ML-r²SCAN+rVV10 predicts that the (510) TlTeS surface (space group No. 12) has an E_surf of 0.26 J/m².
ML-r²SCAN+rVV10 with HSE06 band edges predicts that a P-3m1 ZrSe2 (0001)/P4/nmm LaCuOSe (102) junction has a valence band offset E_v(ZrSe2) − E_v(LaCuOSe) of -0.22 eV.
ML-r²SCAN+rVV10 with HSE06 band edges predicts that the Ir (100)–single-layer GeSe interface (remark: this method failed a lab check) has a Schottky barrier to the conduction band of 0.72 eV.
ML-HSE06 predicts that Ba5Ge2N6 (space group No. 12) has an estimated band gap of 2.23 eV.
ML-r²SCAN+rVV10 gives a-Ge27Sn17Se33Te23 (remark: a learned potential made the glass) a formation energy per atom of -0.14 eV/atom.
ML-r²SCAN+rVV10 predicts that a-La0.49Si0.43Y0.08O1.269N0.298 (remark: a learned potential made the glass) has a formation energy per atom of -3.11 eV/atom.
ML-r2SCAN gives a dilute Co impurity in ruthenium metal (space group No. 194) a solution energy relative to the elemental solute of 0.57 eV.
ML-r2SCAN gives the (0001) tungsten telluride surface (space group No. 194) a valence band maximum below the vacuum level of 4.92 eV.
ML-r²SCAN+rVV10 predicts that paired Cd-on-Zn and Zn-on-Cd antisites in CdZnS2 (space group No. 122) (charge: 0) has an antisite pair formation energy (nearby sites) of 0.03 eV.
ML-r2SCAN predicts that amorphous Si70Al15Sc15 oxynitride with 38% N (remark: a learned potential made the glass) has an estimated band gap including tail states of 3.10 eV.
ML-r²SCAN+rVV10 with HSE06 band edges predicts that the RhTe2–single-layer BiOI interface (remark: this method failed a lab check) has a Schottky barrier to the conduction band of 0.19 eV.
ML-DD-RSH-CAM gives Li_Mg in wurtz-stannite Cu2MgSiSe4 (remark: further charges may be stable) a charge-state transition level (0/-1) referenced to the VBM of 0.27 eV.
ML-BEEF-vdW, on RPBE's structures predicts that the (010) surface of BiTaO4 (space group P-1) has a BEEF-vdW-computed energy of adsorption for CO of -0.23 eV.
ML-r2SCAN predicts that Ba2CaSc6C2O19 (space group No. 15) has an effective hole mass of 6.0 m_e.
ML-DD-RSH-CAM predicts that Mg_Cl in La4Si2PO8Cl (space group No. 4) (remark: further charges may be stable) has a charge-state transition level (+1/0) referenced to the VBM of 2.54 eV.
ML-r2SCAN gives CaGeSi (space group No. 139) a formation energy of -0.37 eV/atom.